Estimated by a model fitted to DFT

Crystal & Space group & System & Method & Remark & Result \\
\hline
monoclinic HfO2 & - & nitrogen substituting for oxygen next to a missing hafnium atom & surrogate HSE06 & shallow levels aren't counted & transition level above valence band (-2/-3) 3.12 eV \\
3C-SiC & F-43m & extra N atom between lattice sites with K at a site normally held by Si as its nearest neighbour & ML-estimated HSE06 & shallow levels aren't counted & ε(+2/+1) referenced to the valence band edge 0.17 eV \\
wurtzite GaN & - & H interstitial and Ga at an interstitial site on neighbouring sites & ML-estimated HSE06 & shallow levels aren't counted & thermodynamic charge transition level (+2/0) from the valence band 2.55 eV \\
sapphire (Al$_{2}$O$_{3}$) & - & Si atom occupying an Al lattice site paired with a vanadium interstitial defect & ML-predicted HSE & shallow levels aren't counted & (2-/1-) defect level above the top of the valence band 7.2 eV \\